compound  method  remark  hole barrier from the first layer into the second [eV]
InAs0.1875P0.8125/Si0.40625Ge0.59375 on Ge(001)  ML-HSE06 with spin–orbit coupling  this method failed a lab check  -0.40
Si₀.₉₃₇₅Sn₀.₀₆₂₅/Si₀.₁₂₅Ge₀.₈₇₅ interface, coherently strained to (001)-oriented Zn₀.₆₈₇₅Mg₀.₃₁₂₅Se  ML-HSE06 with spin–orbit coupling  this method failed a lab check  -0.41